Machine-learning estimates, not calculations

compound, symmetry, case, functional, result
wurtzite GaN, P63mc, Mn on Ga's site next to interstitial Cu, ML-DFT-HSE06, pair binding energy for Mn_Ga^× + Cu_i^• → (Mn_Ga-Cu_i)^• (positive = bound) 0.84 eV
β-SiC, -, substitutional tungsten impurity at the silicon site adjacent to a substitutional lutetium impurity at the carbon site, estimated DFT-HSE06, pair binding energy for Lu_C^× + W_Si^• → (Lu_C-W_Si)^• (positive = bound) 2.08 eV
GaAs, -, cobalt interstitial adjacent to a substitutional tellurium impurity at the arsenic site, ML-predicted DFT-HSE06, pair binding energy for Te_As^• + Co_i^• → (Te_As-Co_i)^•• (positive = bound) -0.36 eV
m-HfO2, -, substitutional tellurium impurity at the oxygen site adjacent to a substitutional tantalum impurity at the hafnium site, surrogate DFT-HSE06, pair binding energy for Ta_Hf^• + Te_O^× → (Ta_Hf-Te_O)^• (positive = bound) 0.4 eV
hexagonal La2O3, -, native oxygen interstitial adjacent to a substitutional carbon impurity at the lanthanum site, estimated DFT-HSE06, pair binding energy for C_La^•• + O_i^•• → (C_La-O_i)^•••• (positive = bound) 0.06 eV
cassiterite (SnO2), -, native tin interstitial adjacent to a substitutional niobium impurity at the tin site, ML-predicted DFT-HSE06, pair binding energy for Nb_Sn^• + Sn_i^•• + 2 e⁻ → (Nb_Sn-Sn_i)^• (positive = bound) 0.29 eV
rhombohedral LaAlO3, R-3c, B on La's site next to interstitial La, estimated DFT-HSE06, pair binding energy for B_La^× + La_i^••• → (B_La-La_i)^••• (positive = bound) 1.89 eV
rutile (TiO2), -, copper interstitial adjacent to a substitutional rhenium impurity at the titanium site, ML-estimated DFT-HSE06, pair binding energy for Re_Ti^••• + Cu_i^•• → (Re_Ti-Cu_i)^••••• (positive = bound) -0.16 eV